Estimated by a model fitted to DFT

crystal  space group  system  functional  pair binding energy (positive means attraction) for Au(Si) (q = -1) + V(C) (q = 0) ⇌ (Au(Si)-V(C)) (q = -1) [eV]
4H-SiC  P63mc  Au on Si's site next to a vacancy of C  estimated HSE06 hybrid DFT  3.97